Surrogate-model predictions

- monoclinic HZO (HfZrO4) in Pc, (Mg_Zr + Re_Zr) complex, atomically ordered alloy: ML-predicted DFT-HSE06 (remark: shallow levels aren't counted) E(2-/1-) - E_VBM 3.95 eV
- α-alumina, (B_Al + Fe_Al) complex: surrogate DFT-HSE06 (remark: shallow levels aren't counted) E(4-/3-) - E_VBM 7.99 eV
- 2H-tungsten diselenide in P63/mmc, (K_W + V_Se) complex: surrogate DFT-HSE06 (remark: shallow levels aren't counted) E(0/1+) - E_VBM 0.14 eV
- zincblende SiGe in F-43m, complex formed by the Si vacancy and interstitial vanadium, atomically ordered alloy: ML-estimated DFT-HSE06 (remark: shallow levels aren't counted) E(1-/0) - E_VBM 0.38 eV
- wurtzite gallium nitride in P63mc, complex formed by Ag incorporated on the Ga sublattice and interstitial vanadium: estimated DFT-HSE06 (remark: shallow levels aren't counted) E(0/1+) - E_VBM 2.06 eV
- 4H-SiC in P63mc, N on Si's site next to interstitial Be: estimated DFT-HSE06 (remark: shallow levels aren't counted) E(1-/0) - E_VBM 2.55 eV
- wurtzite aluminum nitride, complex formed by Hf incorporated on the Al sublattice and interstitial vanadium: surrogate DFT-HSE06 (remark: shallow levels aren't counted) E(1+/2+) - E_VBM 3.32 eV